These calculated values have been blurred a little, so none is exact

Calculations on the nearest-neighbour configuration of the O monovacancy and C occupying one O site in monoclinic HfO2 (P21/c) with approximate HSE06 yield a binding energy (positive if they attract) (C_O(-2) + v_O(+2) → C_O–v_O(0)) of 2.04 eV.